Estimates for ideal, clean interfaces

[surrogate r²SCAN+rVV10] Im-3m W(110) on Pnma LaAsTe(101) (remark: this method failed a lab check: work of separation): ideal work of separation = 1.92 J/m²
[surrogate r²SCAN+rVV10] P63/mmc Ru(10-11) on I4/mcm Mo5Si3(101): ideal work of separation = 5.27 J/m²
[surrogate r²SCAN+rVV10] PtCoO2(11-20) on PdHg(110): ideal work of separation = 1.76 J/m²
[surrogate r²SCAN+rVV10] GeS(100) on tetragonal ZrO2(101): ideal work of separation = 0.55 J/m²
[surrogate r²SCAN+rVV10] Nb4AlC3(0001) on WC(10-10): ideal work of separation = 5.68 J/m²
[surrogate r²SCAN+rVV10] KNdS2(10-14) on Cu2ZnSiTe4(110): ideal work of separation = 0.49 J/m²
[surrogate r²SCAN+rVV10] MgPd(100) on B6As(10-11) (remark: this method failed a lab check: work of separation): ideal work of separation = 2.9 J/m²
[surrogate r²SCAN+rVV10] Cu3PSe4(010) on cubic C(110): ideal work of separation = 1.9 J/m²